# Learned estimates of DFT results for possibly hypothetical materials (not first-principles results)

crystal  space group  method  remark  result
amorphous Fe52Zr25Si23 oxynitride with 50% N  -  ML-r2SCAN+rVV10  a learned potential made the glass  formation energy relative to the pure elements -1.8 eV per atom
tetragonal RhMnSr$_2$O$_6$  I4/m, tetragonal  ML-r2SCAN+U  -  estimated energy gap 0.0 eV